Q: What does ML-r²SCAN give for V3Ti2P2 (C2/m) (remark: probably metallic, and in good metals electrons carry most of the heat)?
A: The minimum lattice thermal conductivity is 1.57 W/(m K).

Q: What does ML-r²SCAN give for CoIrTi2 (P4/mmm)?
A: The cohesive energy is 6.03 eV/atom.

Q: What does ML-r²SCAN give for Ag2Mg2Sr3Sb2As2 (P21)?
A: The highest phonon frequency is 285 cm-1.

Q: What does ML-r2SCAN+rVV10 shifted to the HSE06 gap give for CdCs2TeO (P3m1)?
A: The birefringence at 589 nm is 0.35.

Q: What does ML-r2SCAN+rVV10 give for WGeO3 (R-3)?
A: The hole mass (in the ab plane) is 0.82 m_e.

Q: What does ML-r²SCAN give for PtCo2Te4 (Fd-3m)?
A: The least unscreened plasma energy over polarisations is 2.52 eV.

Task: estimate the ML-r²SCAN result for Fe2ZnGeS4 (Pmn21).
Answer: highest phonon frequency 363 cm-1

Q: What does ML-r2SCAN shifted to the HSE06 gap give for Tl2PdF4 (I4/mmm)?
A: The direct absorption at 589 nm is 0.0 per μm.